# Estimates from a network trained on simulations for materials that may not exist

We ran ML-HSE06 + spin-orbit coupling on AlAs0.8125P0.1875/Al0.75Ga0.25As0.75P0.25 on GaAs(001) (remark: this method failed a lab check) and found that its valence band lineup (AlAs$_{0.8125}$P$_{0.1875}$ measured from Al$_{0.75}$Ga$_{0.25}$As$_{0.75}$P$_{0.25}$) is -0.14 eV.

When InAs0.875Sb0.125/GaP on Ge(110) is calculated with ML-HSE06 + spin-orbit coupling (remark: this method failed a lab check), the valence band lineup (InAs$_{0.875}$Sb$_{0.125}$ measured from GaP) is 0.96 eV.

When the Al$_{0.125}$In$_{0.875}$As/MgTe$_{0.5}$S$_{0.5}$ interface on GaSb(001) is calculated with ML-HSE06 + spin-orbit coupling (remark: this method failed a lab check), the valence band lineup (In$_{0.875}$Al$_{0.125}$As measured from MgS$_{0.5}$Te$_{0.5}$) is 0.94 eV.

When the Ga$_{0.6875}$In$_{0.3125}$P/In$_{0.1875}$Ga$_{0.8125}$As$_{0.25}$P$_{0.75}$ interface on GaAs(001) is calculated with ML-HSE06 + spin-orbit coupling (remark: this method failed a lab check), the valence band lineup (In$_{0.3125}$Ga$_{0.6875}$P measured from In$_{0.1875}$Ga$_{0.8125}$As$_{0.25}$P$_{0.75}$) is -0.13 eV.

We ran ML-HSE06 + spin-orbit coupling on the Ga$_{0.75}$In$_{0.25}$As/In$_{0.125}$Al$_{0.875}$As$_{0.625}$Sb$_{0.375}$ interface on InP(001) (remark: this method failed a lab check) and found that its valence band lineup (In$_{0.25}$Ga$_{0.75}$As measured from In$_{0.125}$Al$_{0.875}$As$_{0.625}$Sb$_{0.375}$) is 0.13 eV.

When the Ge/Ga$_{0.75}$Al$_{0.25}$As interface on Al$_{0.5}$Ga$_{0.5}$As$_{0.25}$Sb$_{0.75}$(001) is calculated with ML-HSE06 + spin-orbit coupling (remark: this method failed a lab check), the valence band lineup (Ge measured from Al$_{0.25}$Ga$_{0.75}$As) is 0.60 eV.

We ran ML-HSE06 + spin-orbit coupling on the Ga$_{0.6875}$Al$_{0.3125}$Sb/Ga$_{0.1875}$Al$_{0.8125}$Sb interface on InP$_{0.625}$Sb$_{0.375}$(001) (remark: this method failed a lab check) and found that its valence band lineup (Al$_{0.3125}$Ga$_{0.6875}$Sb measured from Al$_{0.8125}$Ga$_{0.1875}$Sb) is 0.24 eV.

We ran ML-HSE06 + spin-orbit coupling on the AlSb/Al$_{0.8125}$In$_{0.1875}$Sb interface on ZnSe$_{0.3125}$Te$_{0.6875}$(110) (remark: this method failed a lab check) and found that its valence band lineup (AlSb measured from In$_{0.1875}$Al$_{0.8125}$Sb) is -0.15 eV.

When Al0.1875Ga0.8125Sb/Hg0.25Zn0.75Te on AlAs(110) is calculated with ML-HSE06 + spin-orbit coupling (remark: this method failed a lab check), the valence band lineup (Al$_{0.1875}$Ga$_{0.8125}$Sb measured from Hg$_{0.25}$Zn$_{0.75}$Te) is 0.50 eV.

We ran ML-HSE06 + spin-orbit coupling on the Mg$_{0.3125}$Hg$_{0.6875}$Se/GaSb interface on GaSb(001) (remark: this method failed a lab check) and found that its valence band lineup (Hg$_{0.6875}$Mg$_{0.3125}$Se measured from GaSb) is -1.05 eV.

When the In$_{0.5}$Ga$_{0.5}$As$_{0.5}$Sb$_{0.5}$/In$_{0.3125}$Al$_{0.1875}$Ga$_{0.5}$As interface on InP(001) is calculated with ML-HSE06 + spin-orbit coupling (remark: this method failed a lab check), the valence band lineup (In$_{0.5}$Ga$_{0.5}$As$_{0.5}$Sb$_{0.5}$ measured from In$_{0.3125}$Al$_{0.1875}$Ga$_{0.5}$As) is 0.58 eV.

When the Al$_{0.875}$Ga$_{0.125}$As$_{0.8125}$P$_{0.1875}$/Al$_{0.3125}$In$_{0.6875}$P interface on GaAs(001) is calculated with ML-HSE06 + spin-orbit coupling (remark: this method failed a lab check), the valence band lineup (Al$_{0.875}$Ga$_{0.125}$As$_{0.8125}$P$_{0.1875}$ measured from In$_{0.6875}$Al$_{0.3125}$P) is 0.02 eV.

When the GaSb$_{0.875}$As$_{0.125}$/Hg$_{0.4375}$Zn$_{0.25}$Mg$_{0.3125}$Se interface on In$_{0.5625}$Ga$_{0.4375}$As(001) is calculated with ML-HSE06 + spin-orbit coupling (remark: this method failed a lab check), the valence band lineup (GaAs$_{0.125}$Sb$_{0.875}$ measured from Hg$_{0.4375}$Zn$_{0.25}$Mg$_{0.3125}$Se) is 1.38 eV.

We ran ML-HSE06 + spin-orbit coupling on the Al$_{0.75}$Ga$_{0.25}$As$_{0.9375}$P$_{0.0625}$/AlAs interface on Al$_{0.6875}$Ga$_{0.3125}$As(001) (remark: this method failed a lab check) and found that its valence band lineup (Al$_{0.75}$Ga$_{0.25}$As$_{0.9375}$P$_{0.0625}$ measured from AlAs) is 0.13 eV.

When Al0.625Ga0.375As0.4375P0.5625/GaAs0.875P0.125 on GaAs(001) is calculated with ML-HSE06 + spin-orbit coupling (remark: this method failed a lab check), the valence band lineup (Al$_{0.625}$Ga$_{0.375}$As$_{0.4375}$P$_{0.5625}$ measured from GaAs$_{0.875}$P$_{0.125}$) is -0.50 eV.

We ran ML-HSE06 + spin-orbit coupling on the In$_{0.3125}$Ga$_{0.6875}$As$_{0.3125}$Sb$_{0.6875}$/Al$_{0.4375}$Ga$_{0.5625}$As$_{0.3125}$Sb$_{0.6875}$ interface on GaSb(110) (remark: this method failed a lab check) and found that its valence band lineup (In$_{0.3125}$Ga$_{0.6875}$As$_{0.3125}$Sb$_{0.6875}$ measured from Al$_{0.4375}$Ga$_{0.5625}$As$_{0.3125}$Sb$_{0.6875}$) is 0.15 eV.

We ran ML-HSE06 + spin-orbit coupling on the Ga$_{0.5}$In$_{0.5}$As/In$_{0.8125}$Ga$_{0.1875}$As$_{0.75}$P$_{0.25}$ interface on InP(001) (remark: this method failed a lab check) and found that its valence band lineup (In$_{0.5}$Ga$_{0.5}$As measured from In$_{0.8125}$Ga$_{0.1875}$As$_{0.75}$P$_{0.25}$) is 0.04 eV.

We ran ML-HSE06 + spin-orbit coupling on the In$_{0.125}$Ga$_{0.875}$As$_{0.75}$P$_{0.25}$/GaAs interface on Si$_{0.72}$Ge$_{0.28}$(001) (remark: this method failed a lab check) and found that its valence band lineup (In$_{0.125}$Ga$_{0.875}$As$_{0.75}$P$_{0.25}$ measured from GaAs) is -0.07 eV.

We ran ML-HSE06 + spin-orbit coupling on the Ga$_{0.5}$In$_{0.5}$As/GaAs interface on InP(001) (remark: this method failed a lab check) and found that its valence band lineup (In$_{0.5}$Ga$_{0.5}$As measured from GaAs) is -0.16 eV.

When the Ga$_{0.4375}$In$_{0.5625}$As/In$_{0.5}$Al$_{0.5}$As$_{0.375}$P$_{0.625}$ interface on AlAs$_{0.8125}$Sb$_{0.1875}$(001) is calculated with ML-HSE06 + spin-orbit coupling (remark: this method failed a lab check), the valence band lineup (In$_{0.5625}$Ga$_{0.4375}$As measured from In$_{0.5}$Al$_{0.5}$As$_{0.375}$P$_{0.625}$) is 0.64 eV.

When CdSe/In0.125Al0.875As0.625Sb0.375 on Zn0.125Cd0.875Se(001) is calculated with ML-HSE06 + spin-orbit coupling (remark: this method failed a lab check), the valence band lineup (CdSe measured from In$_{0.125}$Al$_{0.875}$As$_{0.625}$Sb$_{0.375}$) is -0.92 eV.

When the InAs/GaSb$_{0.1875}$As$_{0.8125}$ interface on InP(001) is calculated with ML-HSE06 + spin-orbit coupling (remark: this method failed a lab check), the valence band lineup (InAs measured from GaAs$_{0.8125}$Sb$_{0.1875}$) is -0.13 eV.

When the GaSb$_{0.375}$P$_{0.625}$/MgTe$_{0.0625}$S$_{0.9375}$ interface on GaAs(110) is calculated with ML-HSE06 + spin-orbit coupling (remark: this method failed a lab check), the valence band lineup (GaP$_{0.625}$Sb$_{0.375}$ measured from MgS$_{0.9375}$Te$_{0.0625}$) is 2.09 eV.

We ran ML-HSE06 + spin-orbit coupling on the Cd$_{0.5}$Zn$_{0.5}$S/Mg$_{0.9375}$Hg$_{0.0625}$S interface on GaP(001) (remark: this method failed a lab check) and found that its valence band lineup (Zn$_{0.5}$Cd$_{0.5}$S measured from Hg$_{0.0625}$Mg$_{0.9375}$S) is 0.69 eV.

We ran ML-HSE06 + spin-orbit coupling on In0.5Al0.5As/In0.375Al0.625As0.5Sb0.5 on GaSb(001) (remark: this method failed a lab check) and found that its valence band lineup (In$_{0.5}$Al$_{0.5}$As measured from In$_{0.375}$Al$_{0.625}$As$_{0.5}$Sb$_{0.5}$) is -0.21 eV.

We ran ML-HSE06 + spin-orbit coupling on the Ga$_{0.25}$In$_{0.75}$P/InAs interface on GaSb(001) (remark: this method failed a lab check) and found that its valence band lineup (In$_{0.75}$Ga$_{0.25}$P measured from InAs) is -0.12 eV.

We ran ML-HSE06 + spin-orbit coupling on the Al$_{0.75}$In$_{0.25}$N/Ga$_{0.6875}$Al$_{0.3125}$N interface on AlN(0001) (remark: this method failed a lab check) and found that its valence band lineup (In$_{0.25}$Al$_{0.75}$N measured from Al$_{0.3125}$Ga$_{0.6875}$N) is 0.11 eV.

We ran ML-HSE06 + spin-orbit coupling on the GaAs/Ga$_{0.5625}$Al$_{0.4375}$As interface on AlAs(001) (remark: this method failed a lab check) and found that its valence band lineup (GaAs measured from Al$_{0.4375}$Ga$_{0.5625}$As) is 0.26 eV.

We ran ML-HSE06 + spin-orbit coupling on the InP$_{0.875}$As$_{0.125}$/Al$_{0.1875}$In$_{0.8125}$P interface on InP(001) (remark: this method failed a lab check) and found that its valence band lineup (InAs$_{0.125}$P$_{0.875}$ measured from In$_{0.8125}$Al$_{0.1875}$P) is 0.13 eV.

When the Zn$_{0.9375}$Cd$_{0.0625}$Se$_{0.1875}$Te$_{0.8125}$/Ga$_{0.875}$Al$_{0.125}$Sb interface on GaAs(001) is calculated with ML-HSE06 + spin-orbit coupling (remark: this method failed a lab check), the valence band lineup (Zn$_{0.9375}$Cd$_{0.0625}$Se$_{0.1875}$Te$_{0.8125}$ measured from Al$_{0.125}$Ga$_{0.875}$Sb) is -0.91 eV.

When the InP$_{0.5625}$As$_{0.4375}$/Mg$_{0.5}$Hg$_{0.5}$S interface on InP(001) is calculated with ML-HSE06 + spin-orbit coupling (remark: this method failed a lab check), the valence band lineup (InAs$_{0.4375}$P$_{0.5625}$ measured from Hg$_{0.5}$Mg$_{0.5}$S) is 1.06 eV.

When Cd0.875Mg0.125S/ZnSe0.5Te0.5 on InP(001) is calculated with ML-HSE06 + spin-orbit coupling (remark: this method failed a lab check), the valence band lineup (Cd$_{0.875}$Mg$_{0.125}$S measured from ZnSe$_{0.5}$Te$_{0.5}$) is -1.18 eV.